Estimated by a model fitted to DFT

Formula	Method	Remark	Work of separation [J/m²]
cubic CsF(110)/orthorhombic Zn2SnO4(001) [spinel (100)]	ML-predicted r2SCAN+rVV10	-	1.28
X1-La2SiO5(100)/rhombohedral KPrO2(10-14)	ML-predicted r2SCAN+rVV10	-	1.11
F-43m NiMnSb(100) on Pbam PbZrO3(001)	ML-predicted r2SCAN+rVV10	this method failed a lab check: work of separation	1.69
B2 TiTc(111)/hexagonal Nb4AlC3(0001)	ML-predicted r2SCAN+rVV10	-	4.64
P-6m2 MoC(10-11) on P63/mmc NbSe2(0001)	ML-predicted r2SCAN+rVV10	-	1.73
C2/m TaAs2(20-1) on R-3m SrCeN2(10-14)	ML-predicted r2SCAN+rVV10	this method failed a lab check: work of separation	1.36
hexagonal ScB2(0001)/wurtz-stannite Cu2CdSiSe4(110)	ML-predicted r2SCAN+rVV10	this method failed a lab check: work of separation	2.11
In(101) on a ZnGa2O4(001) substrate	ML-predicted r2SCAN+rVV10	this method failed a lab check: a work of adhesion's change between two substrates	0.93
Pnma TiB(001) on C2/m Ni3Sn4(001)	ML-predicted r2SCAN+rVV10	-	3.39
cubic HoTe(100)/cubic KCl(110)	ML-predicted r2SCAN+rVV10	this method failed a lab check: work of separation	0.35
hexagonal C(0001)/tetragonal Ni2B(101)	ML-predicted r2SCAN+rVV10	-	0.62
hexagonal FeSn(10-10)/orthorhombic PtGe(101)	ML-predicted r2SCAN+rVV10	-	1.9
cubic MgAg(110)/monoclinic CoGe(001)	ML-predicted r2SCAN+rVV10	-	2.43
P21/c MoO2(100) on Pnma Pd3B(001)	ML-predicted r2SCAN+rVV10	-	1.54
cubic TaN(100)/L12 HfIr3(100)	ML-predicted r2SCAN+rVV10	-	4.6
orthorhombic Ag3Sn(100)/CsCl-type PrHg(110)	ML-predicted r2SCAN+rVV10	-	1.79
cubic YB12(110)/cubic RuAl(110)	ML-predicted r2SCAN+rVV10	-	4.65
Fd-3m LiZn(100) on Fd-3m ZrMo2(110)	ML-predicted r2SCAN+rVV10	-	2.71
trigonal BaMg2Sb2(0001)/cubic K2Se(111)	ML-predicted r2SCAN+rVV10	-	0.45
fluorite-type NiSi2(110)/zinc-blende AlSb(110)	ML-predicted r2SCAN+rVV10	this method failed a lab check: work of separation	1.08
cubic TiIr3(110)/fcc Pt(111)	ML-predicted r2SCAN+rVV10	-	4.68
cubic Co2MnSi(110)/cubic Cu3VS4(110)	ML-predicted r2SCAN+rVV10	this method failed a lab check: work of separation	1.6
P63/mmc Ti(10-11) on Pm-3m SrTiO3(110)	ML-predicted r2SCAN+rVV10	this method failed a lab check: work of separation	2.86
Al(111) on an YSi(010) substrate	ML-predicted r2SCAN+rVV10	this method has passed no lab check, and failed one on pairs that react	1.8
hexagonal Ti2InN(10-10)/hexagonal Nb2GaC(10-10)	ML-predicted r2SCAN+rVV10	-	4.14
Ce(001) on a C-terminated Ti3AlC(111) substrate	ML-predicted r2SCAN+rVV10	this method has passed no lab check, and failed one on pairs that react	3.44
orthorhombic SrCaSi(100)/rhombohedral FeBO3(10-11)	ML-predicted r2SCAN+rVV10	-	2.22
Fm-3m CoSi2(111) on Fm-3m DyH2(111)	ML-predicted r2SCAN+rVV10	-	2.92
hexagonal Mg(10-10)/cubic LiCl(100)	ML-predicted r2SCAN+rVV10	this method failed a lab check: work of separation	0.24
P63/mmc Ru(10-10) on P-6m2 NbN(10-10)	ML-predicted r2SCAN+rVV10	-	3.38
cubic CoSi2(110)/cubic Xe(111)	ML-predicted r2SCAN+rVV10	this method failed a lab check: work of separation	0.25
P63/m Ti3Se4(10-10) on Fm-3m SrF2(110)	ML-predicted r2SCAN+rVV10	this method failed a lab check: work of separation	0.75